Estimates, from a fitted model

For each compound: ML-estimated Debye temperature [K]; ML-estimated heat of formation [eV per atom]
Al2GeO5 | 723 -2.9
Rh2Ni2Fe | 394 -0.09
TiOs2 | 357 -0.28
Cs2Sm5Cr3O13 | 371 -3.1
manganese disilicide | 729 -0.28
LuCu4Pt (F-43m) | 271 -0.39
Pb0.05Pd0.95 | 257 -0.05
TmGe3Co (#65) | 306 -0.54
Nd3Ga | 175 -0.38
Gd2SrNiSe5 | 221 -1.7
SrCe2Sb2 | 199 -1.1
Co0.06Mg0.94S | 514 -1.7
Al2ZrPd5 | 303 -0.9
AgRh | 289 0.19
ZrV2Au4 | 251 -0.28
ErMg4Nb2Pd6 | 267 -0.57
MgGe2(BO4)2 | 633 -2.5
Ho4In16Co3Pd4 | 237 -0.50
La3Au4 | 150 -0.8
Cs0.931Tl0.019Ni1.86Se2 | 155 -0.64
NaHg4 | 102 -0.19
Na2AgP | 259 -0.38
CeIrCu | 193 -0.56
HoCu2Rh2B | 332 -0.52